Properties predicted by machine learning for materials that may not exist (not calculations):

ML-r2SCAN meta-GGA predicts that RaLa5Zn2Sn in P42/mmc has a plasma frequency of 2.04 eV.
ML-r2SCAN+rVV10 predicts that BiMg3Br3 in I4132 has a predicted band gap of 1.88 eV.
ML-r2SCAN+rVV10 predicts that a-AlSiBOxNy (Al:Si:B = 45:30:25, O:N = 50:50) (remark: a learned potential made the glass) has a formation energy per atom of -1.99 eV/atom.
ML-HSE06+SOC predicts that GaAs0.3125Sb0.6875/In0.4375Al0.125Ga0.4375As (substrate: InAs(001)) (remark: this method failed a lab check) has a VBO (GaAs0.3125Sb0.6875 − In0.4375Al0.125Ga0.4375As) of 0.40 eV.
ML-HSE06 with spin-orbit coupling where it matters, over all directions predicts that CoAl2Se4 in #113 (carriers: electrons) has a CBM effective mass of 4.4 m₀.
an ML model of a learned potential gives amorphous Sb77Sr23 oxide a density (d) of 4.48 g/cm³.
ML-r2SCAN with hybrid band edges predicts that the a-SnO2/InGaAs2 insulator-semiconductor interface (remark: a learned potential made the glass; this method failed a lab check) has a CBO (SnO2 relative to InGaAs2) of -0.48 eV.
ML-r2SCAN meta-GGA gives Nb3Au in #65 a plasma frequency of 5.65 eV.